Surrogate-model predictions

LaAlO3 (space group R-3c), Ca atom at an interstitial site in the +2 charge state, rhombohedral
functional: ML-r2SCAN
migration energy: 1.52 eV

bixbyite In2O3, substitutional Zr on the In site paired with Cr at an interstitial site at nearest-neighbour distance
functional: surrogate HSE06
remark: shallow levels aren't counted
ε(+3/+2) referenced to the valence band edge: 1.77 eV

wurtzite ZnO, complex of Cu at a Zn site and Sc substituting for Zn
functional: ML-HSE06
energy lowering upon pairing, Cu_Zn(0) + Sc_Zn(+1) + e⁻ → Cu_Zn–Sc_Zn(0): 0.4 eV

HfO2 (space group Pca21), extra C atom between lattice sites paired with the K_i defect at nearest-neighbour distance
functional: ML-HSE06
binding energy of the neutral pair: 2.53 eV

cubic Sc2O3, Fe on Sc's site next to a vacancy of O
functional: ML-estimated HSE06
remark: shallow levels aren't counted
+3/+2 ionization level above the VBM: 0.43 eV

zinc-blende SiGe (space group F-43m), missing silicon atom paired with a chromium interstitial, an ordered alloy
functional: ML-predicted HSE06
binding energy (positive if they attract) (Fermi level at the conduction band's bottom): 2.2 eV

4H-SiC, extra N atom between lattice sites and K substituting for Si side by side
functional: ML-predicted HSE06
remark: shallow levels aren't counted
-2/-3 thermodynamic level (from VBM): 3.04 eV

bulk hexagonal BN, substitutional Y on the B site and the Na_B substitutional defect side by side
functional: ML-predicted HSE06
pair binding energy at total charge +1: 2.27 eV

2H-AlN, complex of Na on the Al site and a Zr_Al substitution
functional: ML-estimated HSE06
binding energy (positive if they attract) (Na_Al(-2) + Zr_Al(+1) → Na_Al–Zr_Al(-1)): 1.25 eV

silicon, nearest-neighbour pair of an extra Be atom between lattice sites and Te at a site normally held by Si
functional: ML-estimated HSE06
binding energy of the complex formed via Te_Si(0) + Be_i(0) → Te_Si–Be_i(0): 0.77 eV

monoclinic ZrO2, Ge_Zr-Li_i pair
functional: surrogate HSE06
binding energy (positive if they attract) (Fermi level at the host's own trapped hole's level): 0.13 eV

wurtzite BeO, N_O substitution next to Te at an O site
functional: ML-predicted HSE06
remark: shallow levels aren't counted
+1/0 level relative to the VBM: 3.04 eV